{"compound": "BaMoON2", "space_group": "P1", "method": "ML-DFT-HSE06", "predicted band gap with spin-orbit coupling [eV]": 1.52}
{"compound": "Sr2V2FeSnPd6", "space_group": "Pnma", "method": "ML-DFT-r2SCAN", "predicted band gap with spin-orbit coupling [eV]": 0.01}